La3Al4Pd4 (Immm) / ML-r2SCAN / reflectance at a wavelength of 650 nm: 56 %
Mn5Pd6In (P2/m) / ML-r2SCAN / reflectance at a wavelength of 650 nm: 59 %
Cu2PSe4 (I-42m) / ML-r²SCAN+rVV10 / reflectance at a wavelength of 650 nm: 20 %
Ca2AgGe3 (Fddd, no. 70) / ML-r2SCAN / reflectance at a wavelength of 650 nm: 43 %
La2IrAl3 (R-3m, no. 166) / ML-r2SCAN / reflectance at a wavelength of 650 nm: 61 %
CaIr2Sr2 (I4/mmm, no. 139) / ML-r2SCAN / reflectance at a wavelength of 650 nm: 42 %
Y5Th10Sc6Si6 (Imma, no. 74) / ML-r2SCAN / reflectance at a wavelength of 650 nm: 59 %
Ni2Ge (Cmcm, no. 63) / ML-r2SCAN / reflectance at a wavelength of 650 nm: 58 %
Mo2AlB2 (Cmmm, no. 65) / ML-r2SCAN / reflectance at a wavelength of 650 nm: 42 %
CaPtCo4 (Cmcm) / ML-r2SCAN / reflectance at a wavelength of 650 nm: 63 %
Ni8AuSe2 (Cmcm) / ML-r2SCAN / reflectance at a wavelength of 650 nm: 61 %
Mg6RhCu2 (P-3m1, no. 164) / ML-r2SCAN / reflectance at a wavelength of 650 nm: 70 %
CaPd2Sb2 (I4/mmm, no. 139) / ML-r²SCAN+rVV10 / reflectance at a wavelength of 650 nm: 45 %
Mg2Rh5CuB2 (P-1, no. 2) / ML-r2SCAN / reflectance at a wavelength of 650 nm: 56 %
La2Co4AuGe3 (P-4m2, no. 115) / ML-r2SCAN / reflectance at a wavelength of 650 nm: 53 %
LaB9 (P-3m1) / ML-r²SCAN+rVV10 / reflectance at a wavelength of 650 nm: 23 %
Ta3W7 (C2/m, no. 12) / ML-r2SCAN / reflectance at a wavelength of 650 nm: 58 %
Ho3InGe (Pm-3m) / ML-r2SCAN / reflectance at a wavelength of 650 nm: 50 %
GdAg2 (P6/mmm, no. 191) / ML-r2SCAN / reflectance at a wavelength of 650 nm: 68 %
MgGa2In (P63/mmc, no. 194) / ML-r2SCAN / reflectance at a wavelength of 650 nm: 89 %
Rh2Ti (P4/nmm, no. 129) / ML-r2SCAN / reflectance at a wavelength of 650 nm: 58 %
Mg2Au3Cu3 (Pmmm) / ML-r2SCAN / reflectance at a wavelength of 650 nm: 82 %
LaPdIrPt2 (P4/nmm, no. 129) / ML-r2SCAN / reflectance at a wavelength of 650 nm: 60 %
Hf2MoAu (P4/mmm, no. 123) / ML-r2SCAN / reflectance at a wavelength of 650 nm: 47 %
La11Mg7ZnSn14 (P4/mmm, no. 123) / ML-r2SCAN / reflectance at a wavelength of 650 nm: 53 %
Zr3Tl5 (Cmcm, no. 63) / ML-r2SCAN / reflectance at a wavelength of 650 nm: 56 %
Sc6Sn2SiTe3 (C2/m, no. 12) / ML-r2SCAN / reflectance at a wavelength of 650 nm: 44 %
BaFeYBi (Cmcm) / ML-r²SCAN+rVV10 / reflectance at a wavelength of 650 nm: 41 %
Y2Co2Zn (Immm, no. 71) / ML-r2SCAN / reflectance at a wavelength of 650 nm: 56 %
Y2HfAl6Zn (Pnnm, no. 58) / ML-r2SCAN / reflectance at a wavelength of 650 nm: 57 %
Y2Ni4AuTi3 (P-4m2, no. 115) / ML-r2SCAN / reflectance at a wavelength of 650 nm: 54 %
Sr3Co7Ag2 (R-3m) / ML-r2SCAN / reflectance at a wavelength of 650 nm: 58 %